Surrogate-model predictions

1. SiS2(010) [Ibam]/LaCuO2(01-12) [R-3m]: ML-predicted r²SCAN+rVV10 work of separation (WoS) 0.32 J/m^2